Neural-network predictions for possibly hypothetical materials (not calculations).

Calculations on amorphous Hf77Al10Zr8Ta5 oxide with ML-r2SCAN+rVV10 (remark: a learned potential made the glass) yield a modulus of elasticity of 149 GPa.

With ML-r2SCAN, we obtain for glassy Co68P22Ti10 (remark: a learned potential made the glass; the modulus is about 15% above a fully relaxed glass's) a modulus of elasticity of 171 GPa.

With ML-r2SCAN+rVV10, we obtain for GeO2-HfO2-Y2O3 glass (40.2 mol% HfO2 and 3.1 mol% Y2O3, balance GeO2) (remark: a learned potential made the glass) a modulus of elasticity of 91 GPa.

Calculations on amorphous Mo49Al33B18 oxynitride with 58% N with ML-r2SCAN+rVV10 (remark: a learned potential made the glass) yield a modulus of elasticity of 146 GPa.

With ML-r2SCAN+rVV10, we obtain for HfO2-SiO2-Al2O3 glass (34.9 mol% SiO2 and 5.8 mol% Al2O3, balance HfO2) (remark: a learned potential made the glass) a modulus of elasticity of 113 GPa.

Calculations on glassy Ta42W36Si13P9 with ML-r2SCAN (remark: a learned potential made the glass; the modulus is about 15% above a fully relaxed glass's) yield a modulus of elasticity of 208 GPa.

Calculations on Zr0.62Al0.38O1.36N0.3 glass with ML-r2SCAN+rVV10 (remark: a learned potential made the glass) yield a modulus of elasticity of 149 GPa.

Calculations on amorphous Ir17H55Zr28 at 2.522 g/cm³ with ML-r2SCAN+rVV10 (remark: a learned potential made the glass) yield a modulus of elasticity of 174 GPa.

With ML-r2SCAN+rVV10, we obtain for amorphous Sn54Sr46 oxide (remark: a learned potential made the glass) a modulus of elasticity of 80 GPa.

With ML-r2SCAN+rVV10, we obtain for amorphous Si39B26Co22Al13 oxide (remark: a learned potential made the glass) a modulus of elasticity of 57 GPa.

Calculations on amorphous Fe60B23Mo10Al7 with ML-r2SCAN (remark: a learned potential made the glass; the modulus is about 15% above a fully relaxed glass's) yield a modulus of elasticity of 179 GPa.

With ML-r2SCAN+rVV10, we obtain for Al0.75La0.25ON0.33 glass (remark: a learned potential made the glass) a modulus of elasticity of 127 GPa.